compound & symmetry & case & theory & remark & result \\
\hline
La$_{6}$Pd$_{2}$SeS$_{3}$ & C2/m, monoclinic & - & ML-r2SCAN+rVV10 & - & unscreened plasma energy of free electrons 2.23 eV \\
LiInCuAg & Pmmm, orthorhombic & - & ML-r2SCAN & - & daylight through a 10 nm film 30.7 % \\
Sr$_{3}$VBi$_{3}$SeO$_{13}$ & P$\bar{3}$c1, trigonal & - & ML-r2SCAN & - & distance to the next valence band 0.041 eV \\
Pd$_{3}$As$_{2}$S$_{6}$ & R3, rhombohedral & - & ML-r2SCAN & - & highest phonon frequency 411 cm-1 \\
ScPd & Pnma, orthorhombic & - & ML-r2SCAN & - & Debye temperature 280 K \\
TiAs$_{2}$O$_{6}$ & Cm, monoclinic & - & ML-HSE06 & - & refractive index 1.94 \\
KLi$_{2}$YP$_{2}$ & P$\bar{3}$m1, trigonal & - & ML-r2SCAN with spin–orbit coupling & - & r2SCAN gap with the coupling 1.03 eV \\
Ca$_{2}$GaSbO$_{6}$ & R3, rhombohedral & - & ML-r2SCAN & - & hydrostatic bulk modulus 149 GPa \\
TiTc (111)/CaF$_{2}$ (111) & - & - & ML-r2SCAN+rVV10 with HSE06 band edges & this method failed a lab check & hole barrier 6.72 eV \\
Ba2Ni3ZnAs4 & P-4m2 & - & ML-r2SCAN & - & unscreened plasma energy of free electrons 3.46 eV \\
Ba$_{4}$Mg$_{2}$MoPdN$_{2}$ & Cmmm, orthorhombic & - & ML-r2SCAN & - & vibrational free energy (100 K) 22.9 meV/atom \\
P213 OsSi(100) on Amm2 BaTiO3(100) & - & - & ML-r2SCAN+rVV10 with HSE06 band edges & - & conduction offset (film less substrate) 0.39 eV \\
NiSb$_{2}$/InAlAs$_{2}$ (001) Schottky junction & - & - & ML-r2SCAN with HSE06 band edges & this method failed a lab check & hole barrier 0.67 eV \\
K$_{4}$Np$_{15}$S$_{21}$ & C2/m, monoclinic & - & ML-r2SCAN & - & size of the spin polarisation at Fermi level 74.7 % \\
Zr$_{3}$Ir & P4/mmm, tetragonal & - & ML-r2SCAN & - & spin polarisation of current 2 % \\
Ti$_{5}$W$_{4}$Cr & P4/mmm, tetragonal & - & ML-r2SCAN & - & Young's modulus 112 GPa \\
CsYH$_{4}$ & P4/mbm, tetragonal & (211)-oriented surface & ML-r2SCAN & - & predicted gap at face 2.05 eV \\
ScZn3As3 & P63mc & - & ML-r2SCAN & - & largest shear d 12.9 pC/N \\
LiBr & Fm-3m & at 300 K & ML-r2SCAN+rVV10 & - & median lifetime (heat carriers) 4.6 ps \\
MnTe$_{2}$O$_{6}$ & Cmcm, orthorhombic & - & ML-r2SCAN & - & isochoric specific heat at 298 K 0.425 J/(g K) \\
Zn$_{6}$Sb$_{2}$IrRh$_{4}$Pb & Cmcm, orthorhombic & - & ML-r2SCAN & - & daylight through a 10 nm film 27.7 % \\
SrPdF$_{4}$ & I4/mcm, tetragonal & - & ML-r2SCAN & - & longitudinal sound speed 4.69 km/s \\
SiGePd2F12 & Pna21 & - & ML-r2SCAN & - & vibrational free energy (100 K) 59.0 meV/atom \\
Zn$_{2}$GeO$_{5}$ & I4$_{1}$/amd, tetragonal & - & ML-r2SCAN+U & - & widest phonon gap 225 cm-1 \\